# ML estimates for possibly hypothetical materials

ML-r²SCAN predicts that amorphous Se-Ta-Si (15 at.% Ta and 4 at.% Si, balance Se) (remark: a learned potential made the glass) has a static dielectric constant of 11.0.